According to ML-r2SCAN and r2SCAN+rVV10, K₂AgYAs₂ (Ibam) has a maximum polar LO phonon wavenumber of 236 cm-1.
According to ML-r2SCAN+U and HSE06, Ba₃Ce₂O₆ (C2/m) has a maximum polar LO phonon wavenumber of 516 cm-1.
At the ML-DFT-r2SCAN level, aluminum monoxide (AlO) (Fm-3m) shows a maximum polar LO phonon wavenumber of 744 cm-1.
At the ML-DFT-r2SCAN level, NaNbS₂ (P6₃/mmc) shows a maximum polar LO phonon wavenumber of 410 cm-1.